These notes report only estimates from a machine-learned model of what the named methods would give, not calculations or measurements. Some random noise has been added.

The short answer is that the estimated r²SCAN relaxed work of separation (cost per unit area of detaching the film, with the impurity on the more favourable face) for Ir(001) in contact with rutile-structured IrO₂(110) across an interface containing an amount of C equivalent to 0.91 ML (remark: not checked against measurements) is 2.61 J/m^2.
As for Sn(100)/Mo-ended CuAl2-structured Mo₂B(001) with 2.2e14 atoms/cm² of S between film and substrate (remark: this method has passed no lab check, and failed one on pairs that react), the relaxed work of separation with estimated r2SCAN+rVV10 comes out at 2.11 J/m^2.
Note that the estimated r²SCAN relaxed separation energy per unit area for Ag(111)/Si-ended A15-structured V₃Si(111) with 11.5 atoms of S per square nanometre between film and substrate (remark: not checked against measurements) is 0.5 J/m^2.
When a layer of Cu(111) on a substrate of Fe2P-structured Pd₂Si(0001) with 5.5 atoms/nm² of B sandwiched between them (remark: this method has passed no lab check, and failed one on pairs that react) is treated with estimated r2SCAN+rVV10, the relaxed adhesion energy (work per area to split the interface, minimized over which surface keeps the impurity) is 3.3 J/m^2.
Q: What is the estimated r²SCAN work of separation for the Pd(001)-on-rutile-structured IrO₂(110) interface carrying P at a dose of 8.0e14 cm^-2 (remark: not checked against measurements)? A: about 1.97 J/m^2.
